## GaAs0.125Sb0.875/Al0.5Ga0.5As0.375Sb0.625 on InP(001)
ML-HSE06 + spin-orbit coupling results
remark: this method failed a lab check
hole barrier from the first layer into the second: 0.45 eV

## La3(TeO6)(BO3) (space group P63, no. 173), zirconium atom occupying a lanthanum lattice site, in the growth that favours it most
ML-r2SCAN with HSE06 band edges results
remark: further charges may be stable
formation energy with Fermi level in mid gap: 1.24 eV

## Ca2Zn (space group Pnma, no. 62)
ML-r2SCAN results
resistivity at 300 K: 40.3 μΩ cm

## Co4Bi3Te5Au2 (space group P21/m, no. 11)
ML-PBEsol + spin-orbit coupling results
resistivity at 300 K: 94 μΩ cm